Output of a DFT surrogate for real and hypothetical materials

Compound & Space group & System & Functional & Remark & Result \\
\hline
Ti5Ge3 & I4/mcm & Ge and Ti on each other's sites, charge: 0 & ML-r²SCAN & - & energy required to interchange two atoms on nearby lattice sites 3.1 eV \\
Au$_5$La$_2$Ge & I4mm, #107 & - & ML-r²SCAN & - & Drude plasma energy ħΩ_p 3.4 eV \\
amorphous As58Sr42 oxide & - & - & ML-r²SCAN & a learned potential made the glass & predicted band gap including tail states 3.5 eV \\
K$_2$ZnCr$_4$O$_{14}$·2H$_2$O & P$\bar{1}$, #2 & neutral K vacancy defect, K-rich & ML-r²SCAN & - & E$_{form}$ 6.3 eV \\